| Formula | Symmetry | Functional | Estimated E_gap [eV] |
|---|---|---|---|
| Y₂V₃Bi₃O₁₅ | Cmme, #67 | ML-vdW-DF3-opt2 | 2.54 |
| LuPt₂Ge | Pnma, #62 | ML-r²SCAN | 0.00 |